# Machine-learning estimates (not calculations)

Q: What does ML-r²SCAN give for the (10-1) surface of Zn3Sb2As4 in P21/c?
A: The IP is 4.69 eV.